sodium scandium sulfide Na3Sc4S8 (C2/m) by ML-r2SCAN => modulus of rigidity (G) 28.3 GPa
scandium tantalum zinc carbide Sc2Ta4Zn3C3 (C2/c) by ML-r2SCAN => modulus of rigidity (G) 95 GPa
CCa2N (Pmm2) by ML-r2SCAN => modulus of rigidity (G) 23.9 GPa
intermetallic PdIn2 (Fm-3m) by ML-r2SCAN => modulus of rigidity (G) 27.7 GPa
intermetallic Nb7Ir (Im-3m) by ML-r2SCAN => modulus of rigidity (G) 62 GPa
titanium tantalum nitride Ti2TaN2 (P4/nmm) by ML-r2SCAN => modulus of rigidity (G) 146 GPa
ordered ScMg0.125Zn1.875 (R-3m) by ML-r2SCAN => modulus of rigidity (G) 52 GPa
zirconium manganese tungsten oxide ZrMn4W3O12 (R-3) by ML-r2SCAN => modulus of rigidity (G) 69 GPa
cerium molybdenum silicide CeMo2Si2 (I4/mmm) by ML-r2SCAN => modulus of rigidity (G) 70 GPa
palladium platinum phosphide Pd4Pt3P2 (P-1) by ML-r2SCAN => modulus of rigidity (G) 38.9 GPa
Sr2Pd6AlP (R-3m) by ML-r2SCAN => modulus of rigidity (G) 27.5 GPa
intermetallic Ti4RhSc3 (P4/mmm) by ML-r2SCAN => modulus of rigidity (G) 44.5 GPa